Rough figures, taken from calculations and perturbed at random

F on O's site next to F on O's site in monoclinic ZrO2 [P21/c] was studied in approximate HSE06 hybrid DFT, where its E_CBM - E(1+/0) equals 1.16 eV.
Within approximate HSE06 hybrid DFT, Ga on P's site in zinc-blende InP [F-43m] is found to have an E_CBM - E(1-/2-) of 0.73 eV.